| Crystal | Space group | Functional | Debye temperature from the mean lattice vibrational frequency [K] |
|---|---|---|---|
| MoInBa$_4$O$_8$ | C2/m | ML-r²SCAN+U | 498 |
| AlCoY$_4$ | F$\bar{4}$3m | ML-DFT-r2SCAN | 262 |